Cu2ZnSiTe2Se2 in C2, monoclinic, I(Si) by an ML model of the study of a defect (r2SCAN, against HSE06's band edges) (remark: further charges may be stable) -> defect formation energy for a midgap Fermi level, minimized over the allowed atomic chemical potentials 2.7 eV
sodium(110) coating on X2 oxyorthosilicate-structured yttrium orthosilicate (−111) by ML-r2SCAN+rVV10 with HSE06 band edges -> Schottky barrier height for electrons 1.7 eV
BaSnO3/CaZrO3 on PrScO3(001) by an ML model of a dielectric-dependent hybrid + spin-orbit coupling (remark: this method failed a lab check) -> hole barrier from BaSnO3 into CaZrO3 -0.2 eV
Ta5CrFe4 in P4/mmm, neutral Ta vacancy, Ta-rich by ML-r²SCAN -> formation enthalpy 2.5 eV
cubic gallium antimonide (110)/orthorhombic strontium pyrotantalate (010) interface by ML-r2SCAN+rVV10 with HSE06 band edges -> hole barrier from GaSb into Sr2Ta2O7 3.8 eV
pentatantalum trisilicide/aluminum nitride (0001) by ML-r²SCAN -> specific interfacial energy 2.8 J m-2
crystalline Nb3VC4/hafnium oxide interface by ML-r²SCAN (remark: a learned potential made the glass; this method failed a lab check) -> EWF 4.2 eV
CoEu4F10 in Immm, orthorhombic by ML-HSE -> estimated energy band gap 0.2 eV
Pb2MnTaO8 in C2/m, monoclinic by ML-HSE -> estimated energy band gap 1.5 eV
KTa0.25Nb0.75O3/CaZrO3 on KNbO3(001) by an ML model of a dielectric-dependent hybrid + spin-orbit coupling (remark: this method failed a lab check) -> hole barrier from KTa0.25Nb0.75O3 into CaZrO3 0.4 eV
amorphous Co82P11Zr7 by ML-r²SCAN (remark: a learned potential made the glass; the modulus is about 15% above a fully relaxed glass's) -> tensile modulus 154 GPa
P21212 Pd7Se4(100) on P63mc GaN(10-10) by ML-r2SCAN+rVV10 with HSE06 band edges (remark: this method failed a lab check) -> Schottky barrier height for electrons 1.7 eV